Source of all values: a machine-learned model estimating the named method's output, not calculations or measurements. Some random noise has been added.

The association energy (energy released on pairing, with all species neutral) for a defect pair in CeO2 (Fm-3m) with substitutional Sr on the Ce site next to As occupying one O site, according to ML-predicted HSE06, is 2.17 eV.
The ML-predicted r2SCAN result for the segregation energy (best interface site versus semiconductor bulk, negative values favour pile-up) of Ga on the Si sublattice at the interface of Mg (hcp) on Si(111) (remark: an idealized interface) is about -1.0 eV.
Note that the ML-predicted r2SCAN segregation energy per atom (most stable interface position minus a position inside the semiconductor) for one Na atom in an interstitial position at the junction of Pd2Ge (Fe2P type) and Si(111) (remark: an idealized interface) is -1.09 eV.
For reference, the ML-predicted HSE06 neutral binding energy (referenced to the two isolated neutral defects, positive if pairing is favoured) for one Mo atom in an interstitial position directly beside one Se atom in place of a host As atom in BAs (F-43m) is 0.60 eV.
The ML-predicted r2SCAN value of the minimum segregation energy (interface minus semiconductor interior, at the most favourable site) for an extra Zr atom between lattice sites at the interface between Sc3In and Si(110) (remark: an idealized interface) is -2.6 eV.
Modelling S at a site normally held by O as a nearest neighbour of the Ta-on-N substitution in Si2N2O with ML-predicted HSE06, one finds that the defect binding energy (pair and separate parts all uncharged, positive means bound) is 1.28 eV.
This section concerns a single Li atom replacing Hf immediately neighbouring the V_O defect in polar orthorhombic HfO2, whose pair binding energy (neutral charge states, negative if unbound) in ML-predicted HSE06 is 6.2 eV.
